Calculated results with some random noise added

HfZrO4 (space group Pc), nearest-neighbour configuration of Ga at a site normally held by Hf and the Ga-on-Hf substitution, an ordered alloy
functional: approximate HSE06
remark: some electrons of Ga_Hf–Ga_Hf(-4) may be the host's own; some electrons of Ga_Hf(-3) may be the host's own; the host may rearrange around Ga_Hf(-3)
binding energy (positive if they attract) (Fermi level at the conduction band's bottom): -0.41 eV

monoclinic ZrO2, complex of strontium at a zirconium site and a vacancy on the oxygen site
functional: approximate HSE06
association energy for Sr_Zr(-2) + v_O(+1) → Sr_Zr–v_O(-1): 1.08 eV

monoclinic HfO2 (space group P21/c), S_O-Sn_Hf complex
functional: approximate HSE06
remark: a level of S_O–Sn_Hf may be missing
binding energy in the neutral charge state: 0.99 eV

bixbyite Sc2O3, nearest-neighbour pair of Mg on the Sc sublattice and the F-on-O substitution
functional: approximate HSE06
binding energy of the complex formed via F_O(+1) + Mg_Sc(-1) → F_O–Mg_Sc(0): 0.63 eV

litharge-type SnO, 1NN complex of Na occupying one Sn site with Y substituting for Sn
functional: approximate HSE06
complex binding energy with E_F at the valence band's top: 0.23 eV

alpha-Al2O3 (space group R-3c), Cl on O's site next to Ge on Al's site
functional: approximate HSE06
binding energy (positive if they attract) (Cl_O(+1) + Ge_Al(-2) → Cl_O–Ge_Al(-1)): 2.21 eV

wurtzite ZnO, Sn occupying one Zn site and a single In atom replacing Zn side by side
functional: approximate HSE06
binding energy with pair and constituents neutral: 0.33 eV

wurtzite GaN, Sc_Ga-V_Ga complex
functional: approximate HSE06
remark: Sc_Ga–v_Ga can rearrange into a lower defect
binding energy of the -1 complex: -0.05 eV

hexagonal La2O3, first-neighbour pair formed by Y on the La sublattice and the O interstitial
functional: approximate HSE06
charge-conserving binding energy for Y_La(0) + O_i(0) → Y_La–O_i(0): 0.28 eV

wurtzite AlN (space group P63mc), beryllium at an aluminum site next to silicon at an aluminum site
functional: approximate HSE06
binding energy (positive if they attract) (Be_Al(0) + Si_Al(+1) → Be_Al–Si_Al(+1)): -0.07 eV

crystalline InGaZnO4, with Ga and Zn ordered in rows, Si_Ga-O_i pair
functional: approximate HSE06
binding energy for Si_Ga(+1) + O_i(0) → Si_Ga–O_i(+1): 0.08 eV

monoclinic Ga2O3, F_O substitutional defect next to one C atom in place of a host O atom
functional: approximate HSE06
Fermi-level-dependent binding energy at mid-gap: -0.86 eV